# Output of a DFT surrogate for possibly hypothetical materials

A (11-20)-oriented surface of hexagonal CsMnI3 (cesium manganese iodide) (space group P63/mmc) (from the bulk band edges) was studied in ML-HSE, where its ionization potential equals 6.2 eV.